Machine-learning estimates for known or invented materials

ML-r²SCAN gives MoFe3Al4 in I4/mmm a formation energy of -0.19 eV/atom.
ML-HSE06 predicts that cubic BrLi in Fm-3m has a formation energy of -1.69 eV/atom.
ML-HSE06 predicts that orthorhombic O4Pr2Ra in Pnma has a formation energy of -3.13 eV/atom.
ML-r²SCAN predicts that orthorhombic In8SnSr11 in Immm has a formation energy of -0.53 eV/atom.
ML-r²SCANh predicts that tetragonal RhSbSc in P4/nmm has a formation energy of -1.03 eV/atom.
ML-r²SCAN predicts that orthorhombic Au2La3Pt in Immm has a formation energy of -0.99 eV/atom.
ML-r²SCAN+rVV10 predicts that tetragonal AgCuGeS4Sr in I-4 has a formation energy of -0.89 eV/atom.
ML-r²SCAN+rVV10 predicts that TiMn4Ga in C2/m has a formation energy of -0.15 eV/atom.